ML-r2SCAN gives Sr2Pd4GeGa3 (P-4m2) a longitudinal speed of sound of 3.97 km s⁻¹. ML-r2SCAN gives Mg4IrI (I422) a longitudinal speed of sound of 3.93 km s⁻¹. ML-r2SCAN+rVV10 predicts that HgSbPF12 (Pnna) has a longitudinal speed of sound of 2.46 km s⁻¹. ML-r2SCAN predicts that Ca12SmAl3Zn6Co (Pm) has a longitudinal speed of sound of 4.34 km s⁻¹. ML-r2SCAN+rVV10 predicts that Ba5OSe4 (I4) has a longitudinal speed of sound of 3.74 km s⁻¹. ML-r2SCAN gives Ba6Pt2Se (R3) a longitudinal speed of sound of 2.28 km s⁻¹. ML-r2SCAN gives Zr2Ni2Zn (Immm) a longitudinal speed of sound of 5.15 km s⁻¹. ML-r2SCAN predicts that AgRhW2O8 (C2/c) has a longitudinal speed of sound of 4.79 km s⁻¹.